F4̄3m TaRuSb(110) with a Fm3̄m Au(111) overlayer; ML-r2SCAN+rVV10 (remark: this method failed a lab check); work of interfacial separation: 2.69 J/m^2
Al₂Ca₃O₆ (No. 166), (0001) surface plane, from the bulk band edges; ML-r2SCAN; valence band maximum below the vacuum level: 4.94 eV
amorphous Te₁₈.₂B₁₄.₅Al₃.₆O₆₃.₆; ML-r2SCAN (remark: a learned potential made the glass); static k value: 12.0
Y₃SbO₆ (No. 148), neutral Y vacancy, Y-rich; ML-r2SCAN; ΔE_f: 6.59 eV
Pt₉Pd₉NbScHf₄ (No. 47); ML-PBEsol; predicted band gap: 0.00 eV
Ir₄NiLa₂Ge₃ (No. 115); ML-r2SCAN; predicted band gap: 0.00 eV
La₅FSe₄ (No. 2), (11̄1) surface plane; ML-r2SCAN; specific surface energy: 0.57 J/m^2
Au₂CuLa₂ (No. 12); ML-r2SCAN; bulk modulus: 69 GPa
amorphous HfSeS (atomic ratio Hf:Se:S = 35:58:7); ML-r2SCAN+rVV10 (remark: a learned potential made the glass); density: 8.13 g cm⁻³
NH₄B₃S₅ (No. 2); ML-r2SCAN; predicted band gap: 2.88 eV
Pbcn Mo₂C(101)/P1̄ HfZrO₄(001) [baddeleyite (001)] interface; ML-r2SCAN+rVV10 with HSE06 band edges (remark: this method failed a lab check); barrier height Φ_Bn: 1.43 eV
amorphous In56Si33Na11 oxide; ML-r2SCAN+rVV10 (remark: a learned potential made the glass); formation energy per atom (E_form): -2.26 eV per atom
Y₂SbGa (No. 123); ML-r2SCAN; plasma frequency: 3.82 eV
PdTa₂Te₄ (No. 164); ML-r2SCAN; rigidity modulus: 18.8 GPa
largely disordered NiTa/Al₂O₃ interface; ML-r2SCAN (remark: a learned potential made the glass; this method failed a lab check); eWF: 4.00 eV
β-Ga₂O₃/β-(Al₀.₆₂₅Ga₀.₃₇₅)₂O₃ heterostructure, (2̄01) orientation, at the in-plane lattice constant of β-Ga₂O₃; an ML model of a dielectric-dependent hybrid + spin-orbit coupling (remark: this method failed a lab check); CBM of β-Al₁.₂₅Ga₀.₇₅O₃ relative to β-Ga₂O₃: 1.03 eV
Be₄MnTi (No. 216), (110) surface plane; ML-r2SCAN; workfunction: 4.58 eV
Cu₁₅Th₂Li₂ (No. 166), (011̄1) surface plane; ML-r2SCAN; specific surface energy: 1.44 J/m^2
GaN/Hf₀.₇Ti₀.₃O₁.₄₅N₀.₃₆ interface; ML-r2SCAN with hybrid band edges (remark: a learned potential made the glass; this method failed a lab check); electron barrier height: 0.80 eV
La₂SbS₅ (No. 55), (111) surface plane; ML-r2SCAN+rVV10; workfunction: 4.62 eV
Y4V2O9 (P-1); ML-r2SCAN+U; average electron effective mass: 16.3 m₀
PtRb₂O₂ (No. 2); ML-r2SCAN (remark: without LO-TO splitting); highest Γ-point phonon frequency: 635 cm-1
IrHo₂S₅ (No. 166); ML-r2SCAN (remark: 4f levels left out); predicted band gap: 0.00 eV
amorphous SiO₂/HfO₂ stack with an oxide layer whose cations are 75% silver and 25% scandium; ML-r2SCAN (remark: a learned potential made the glass; this method failed a lab check; the HfO2 is largely crystalline); ΔV_th: -0.853 V
Sn₃Li₄Se₈ (No. 166), (0001) surface plane, from the bulk band edges; ML-r2SCAN; valence band maximum below the vacuum level: 4.89 eV
GaTlS₃ (No. 36), S-on-Ga antisite; ML-r2SCAN+rVV10 with HSE06 band edges (remark: further charges may be stable); (0/+) thermodynamic transition level above the valence band edge: 0.84 eV
C₁₁H₁₃BrO₃ (No. 5); ML-r2SCAN; ε_s: 3.76
Na4Hf2Np2Te2O17 (P-1); ML-r2SCAN; average electron effective mass: 14.8 m₀
Mo, dilute Ni impurity; ML-r2SCAN; enthalpy of dissolution of the solute from its elemental form: 0.87 eV
film of K(110) on KCl(110); ML-r2SCAN+rVV10 (remark: this method failed a lab check); work of separation (WoS): 0.19 J/m^2
AlRb₃S₂ (No. 15); ML-r2SCAN+rVV10; valence-band hole effective mass: 2.28 m₀
amorphous SiO2/HfO2 with an oxide layer of 50% Mo and 50% Ta; ML-r2SCAN (remark: a learned potential made the glass; this method failed a lab check; the HfO2 is largely crystalline); ΔV_th: -0.286 V